Estimates, from a fitted model

For each compound: ML-estimated highest phonon frequency [cm⁻¹]; ML-estimated Young's modulus E [GPa]; ML-estimated formation energy [eV/atom]; ML-estimated shear modulus [GPa]
Lu₁.₈₅Tm₀.₁₅O₃ | 640 195 -3.89 74
LaO₅ScSr₂ (Ima2) | 660 146 -3.52 57
Sr3F8 | 400 75 -3.56 29
F2 | 1100 8.9 -0.22 3.5
Ga₂PtI₈ | 260 17.6 -0.49 6.7
Ba₂Ca₆CoMo₂O₁₄ | 780 138 -2.84 55
Cu3BiSe3 | 220 37.2 -0.25 14
Cu2ScFeO5 | 680 157 -1.91 58
GeN | 770 147 -0.18 60
Ca₂ZnSO₆ | 1100 100 -2.53 39
EuBr₃ (P6₃/m) | 180 29.7 -2.04 11
RbLi₂Sb | 370 30.2 -0.62 12
LaRhP₃ | 440 155 -1.05 62
Tm₂Pb₂O₇ | 690 190 -2.35 74
KCa₂Nb₃S₁₀ | 450 52 -1.42 21
Sc₀.₂₁Ga₀.₇₉N | 720 228 -0.97 90
V₂Si | 470 271 -0.55 110
BaCaGd₂O₅ | 630 147 -3.50 60
Ba3S10Zn2 | 460 49.9 -1.31 19
Ta4Si3Te16 | 400 42.1 -0.32 17
InBa₅O₈ | 580 86 -2.55 33
NaLiWO4 (F-43m) | 910 74 -2.33 30
K9Al2Sb6I33 | 250 14.1 -0.86 5.5
Pr₂CuB₈S₁₆ | 950 53 -0.87 20
CePPt | 280 128 -1.44 48
CMn0.6O3Zn0.4 | 1500 121 -1.78 49
Tl₃SmS₃ | 270 38.4 -1.06 15
Na₆CrSi₄O₁₄ | 1100 73 -2.62 28
K4ZnSb2 | 280 16.1 -0.51 6.3
NaSmO₂ | 460 130 -3.03 53
LiAlH₂CO₅ | 3300 77 -2.07 31
Ti₂Si | 430 251 -0.72 100